Estimated by a model fitted to DFT

P42/ncm AuI(001) on P63/mmc MoS2(0001) by ML-r²SCAN+rVV10 -> work of separation 0.24 J m-2
tetragonal CaHI (001)/ilmenite-type CaSnO3 (10-14) by ML-r²SCAN+rVV10 -> work of separation 0.28 J m-2
PbFCl-type NdOCl (001)/δ-UO3 (100) by ML-r²SCAN+rVV10 -> work of separation 0.89 J m-2
orthorhombic Cr3C2 (001)/tetragonal AlGaAs2 (001) [zincblende (100)] by ML-r²SCAN+rVV10 (remark: this method failed a lab check: work of separation) -> work of separation 2.38 J m-2
tetragonal Ta2Ni (211)/SnSe (100) (Pnma) by ML-r²SCAN+rVV10 (remark: this method failed a lab check: work of separation) -> work of separation 2.39 J m-2
cubic ThN (100)/rhombohedral BiAlO3 (11-20) by ML-r²SCAN+rVV10 (remark: this method failed a lab check: work of separation) -> work of separation 3.02 J m-2
rhombohedral RbLuSe2 (10-14)/cubic CsAu (110) by ML-r²SCAN+rVV10 -> work of separation 0.42 J m-2
I-42d CuGaS2(110) on P42/nmc ZrO2(100) by ML-r²SCAN+rVV10 -> work of separation 1.32 J m-2